Neural-network predictions for real and hypothetical materials

With ML-DFT (r2SCAN), we obtain for Cu6Te (R-3m) an optical reflectivity R at 633 nm of 59 %.
With ML-r²SCAN+rVV10, we obtain for Ca₂Sb₂S₅ (001) (P2₁/c) (from the bulk band edges) an electron affinity of 3.6 eV.
Calculations on SrK₂ZrO₆ (R3) with ML-r²SCAN+U shifted to the HSE06 gap yield an optical absorption coefficient for vertical transitions at a wavelength of 589 nm of 0 per μm.
Calculations on Fe2HfO5 (C2/c) (at 300 K) with ML-r²SCAN+U yield a 50% thermal conductivity accumulation frequency of 58 cm-1.
With ML-r²SCAN+rVV10, we obtain for the HfB₂(0001)/Ir₃Si(101) interface a contact potential difference of -0.3 eV.
Calculations on Mg₂₂Zn₅Co₂Pt (P1) with ML-DFT (r2SCAN) yield an ε_2^inter(0.75 eV) of 78.
With ML-hybrid DFT (HSE06), we obtain for K₂TiTe₂Se (P1̄) an estimated min. direct gap (incl. SOC) of 1.5 eV.
With ML-r²SCAN with HSE06 band edges, we obtain for a Ni-on-Ba antisite (NiBa) in Ba₂NiO₃ (Pnma) (growth conditions most conducive to defect formation) (remark: further charges may be stable) a ΔE_f(q = -1) with the Fermi energy at the VBM of 3.9 eV.
Calculations on Rb4EuI6 (R-3c) with ML-r²SCAN+rVV10 yield an ω_LO,max at Γ of 131 cm-1.
Calculations on BaNi₂Zn (Pmmn) with ML-DFT (r2SCAN) yield a lowest plasmon energy ħω_pl of 9 eV.
Calculations on Mg8Ag6Al (R-3) with ML-DFT (r2SCAN) yield an E of 74 GPa.
With ML-r²SCAN+rVV10 and r²SCAN, we obtain for HoSi₃H₂ClO₅ (I4̄) a polaron binding energy for electrons of 179 meV.